Surrogate-model predictions

Calculations on I41/amd WB(001) on Fm-3m Cu(111) with estimated r2SCAN+rVV10 yield an interfacial work of separation of 3.98 J m⁻².
Calculations on hexagonal Tm(0001)/trigonal Ge2Sb2Te5(0001) with estimated r2SCAN+rVV10 (remark: this method failed a lab check: work of separation) yield an interfacial work of separation of 2.06 J m⁻².
Calculations on Fm-3m Ir(100) on P63/mcm Sc5Si3(10-10) with estimated r2SCAN+rVV10 yield an interfacial work of separation of 5.57 J m⁻².
With estimated r2SCAN+rVV10, we obtain for rhombohedral Ti5Al2C3(0001)/rhombohedral Bi(0001) an interfacial work of separation of 1.85 J m⁻².
Calculations on hexagonal Ru(0001)/tetragonal Ir3Si(110) with estimated r2SCAN+rVV10 yield an interfacial work of separation of 5.5 J m⁻².
Calculations on the TiN(001)/rhenium diboride-structured ReB2(10−10) interface with estimated r2SCAN+rVV10 (remark: this method has passed no lab check, and failed one on pairs that react) yield an interfacial work of separation of 2.49 J m⁻².
Calculations on hexagonal Ta2GaC(0001)/hexagonal ZrNi3(0001) with estimated r2SCAN+rVV10 yield an interfacial work of separation of 4.92 J m⁻².
With estimated r2SCAN+rVV10, we obtain for hcp Tl(10-10)/monoclinic Te2O5(001) (remark: this method failed a lab check: work of separation) an interfacial work of separation of 0.97 J m⁻².
With estimated r2SCAN+rVV10, we obtain for hexagonal Mg(0001)/orthorhombic LaRh(010) an interfacial work of separation of 1.26 J m⁻².
Calculations on rhombohedral B13C2(0001)/hexagonal LiPd(10-11) with estimated r2SCAN+rVV10 yield an interfacial work of separation of 3.55 J m⁻².
Calculations on tetragonal Ti5Se4(110)/monoclinic YTaO4(11-1) with estimated r2SCAN+rVV10 (remark: this method failed a lab check: work of separation) yield an interfacial work of separation of 0.86 J m⁻².
Calculations on tetragonal TaP(001)/tetragonal RbAlF4(001) with estimated r2SCAN+rVV10 (remark: this method failed a lab check: work of separation) yield an interfacial work of separation of 0.28 J m⁻².
Calculations on cubic SrTiO3(110)/defect chalcopyrite ZnIn2Se4(100) with estimated r2SCAN+rVV10 yield an interfacial work of separation of 0.27 J m⁻².
Calculations on orthorhombic HfSi(110)/monoclinic Zn2V2O7(021) with estimated r2SCAN+rVV10 (remark: this method failed a lab check: work of separation) yield an interfacial work of separation of 1.79 J m⁻².
Calculations on fcc Ag(100)/bcc W(100) with estimated r2SCAN+rVV10 yield an interfacial work of separation of 2.92 J m⁻².
Calculations on Pm-3m Ti3AlN(110) on Fm-3m Co(100) with estimated r2SCAN+rVV10 yield an interfacial work of separation of 4.59 J m⁻².
With estimated r2SCAN+rVV10, we obtain for P4/nmm ZrSiSe(001) on P21/c ZnAs2(100) (remark: this method failed a lab check: work of separation) an interfacial work of separation of 0.3 J m⁻².
With estimated r2SCAN+rVV10, we obtain for Cmcm SrSn(001) on P-6m2 WN(0001) an interfacial work of separation of 2.72 J m⁻².
Calculations on Ima2 Ba2In2O5(100) on P-4m2 InGaSb2(112) [zincblende (110)] with estimated r2SCAN+rVV10 yield an interfacial work of separation of 1.99 J m⁻².
Calculations on Chevrel-phase Mo3Te4(10-11)/tetragonal HfSiS(001) with estimated r2SCAN+rVV10 yield an interfacial work of separation of 0.46 J m⁻².
Calculations on L12 ScRh3(111)/hexagonal ZnO(0001)A with estimated r2SCAN+rVV10 (remark: this method failed a lab check: work of separation) yield an interfacial work of separation of 2.54 J m⁻².
With estimated r2SCAN+rVV10, we obtain for WC-type ZrTe(10-10)/double perovskite Ca3WO6(010) (remark: this method failed a lab check: work of separation) an interfacial work of separation of 0.34 J m⁻².
Calculations on tetragonal Sn(100)/cubic YN(100) with estimated r2SCAN+rVV10 (remark: this method failed a lab check: work of separation) yield an interfacial work of separation of 0.94 J m⁻².
With estimated r2SCAN+rVV10, we obtain for kesterite Cu2ZnGeTe4(100)/α-Li3N(11-20) an interfacial work of separation of 1.36 J m⁻².